Estimates, from a fitted model

# ML-estimated cell parameter a [Å]; ML-estimated enthalpy of formation from the elements [eV/atom]
Sc₀.₈₇Ta₀.₁₃N [Fm3̄m, cubic], 5.654, -2.07
ErW₆Ge₆ [P6/mmm, hexagonal], 5.616, -0.17
LuMn₃B₂ [P6/mmm, hexagonal], 5.283, -0.41
TiCo4Si2 [P42/mnm], 6.85, -0.58
In₃OSc [Pm3̄m, cubic], 4.414, -1.04
FeGa₂.₇Al₀.₃ [P4₂/mnm, tetragonal], 6.211, -0.22
Eu₃Co₅S₁₂ [Ia3̄d, cubic], 9.84, -1.08
CsAl(CN)₄ [I4₁/a, tetragonal], 8.19, -0.16
Ho₃Sc₂Y₃O₁₂ [Ia3̄d, cubic], 12.39, -3.93
Cu₃O₄ [Fd3̄m, cubic], 9.05, -0.58
Mn₂IN [R3̄m, rhombohedral], 3.563, -0.48
Fe2Pb [P4/nmm], 4.892, 0.26
Yb₂Sn₈Mo [R3̄c, rhombohedral], 8.33, -0.35
Mn₂GeRh [F4̄3m, cubic], 5.704, -0.36
La₂InCl₂ [P4/mbm, tetragonal], 6.274, -1.83
Ag₀.₈₆Sn₀.₁₄ [P6₃/mmc, hexagonal], 5.287, -0.03
FeGa₀.₁Cr₀.₉O₂ [R3̄m, rhombohedral], 4.227, -1.81
BeAl₂H₈ [I4₁cd, tetragonal], 7.26, -0.03
AlPd₂Ti [Fm3̄m, cubic], 6.082, -0.70
ZnHN [P6/m], 7.75, -0.26
Eu₂Ba₆Ti₄O₁₇ [P6₃/mmc, hexagonal], 6.47, -3.46
SiGa₄Mo₂ [I4/mmm, tetragonal], 7.68, -0.26
Li₂C [R3̄m, rhombohedral], 3.689, -0.11
EuTa₄S₈ [P6₃/mmc, hexagonal], 6.83, -1.41
Mn0.27Fe0.73NiGe [P63/mmc], 4.214, -0.27
Y₃Pd₉Ga₃Si₂ [P6̄2m, hexagonal], 6.51, -0.91
BaInCu₂ [Fm3̄m, cubic], 5.036, -0.21
TbAs₆Ge₆ [P6/mmm, hexagonal], 7.31, -0.25
NaBi₂Sb₃S₀.₅₅O₁₀.₄₅ [Pn3̄, cubic], 10.33, -1.54
GdMn₆GaGe₅ [P6/mmm, hexagonal], 5.171, -0.32
TbCuTe [P6₃mc, hexagonal], 4.415, -0.96
MnCF₂O [P4₂/m, tetragonal], 6.58, -2.02